compound & symmetry & functional & estimated band gap [eV] \\
\hline
orthorhombic barium tin oxide (Ba$_3$SnO$_4$) & No. 31 & ML-DFT-HSE06 & 2.99 \\
trigonal barium magnesium zinc nitride (BaMgZnN$_2$) & No. 143 & ML-DFT-HSE06 & 1.95 \\
RbLaTeSe & R3m & ML-DFT-HSE06 & 2.45 \\
triclinic GeLi$_2$O$_3$SeZn & No. 1 & ML-DFT-HSE06 & 3.82 \\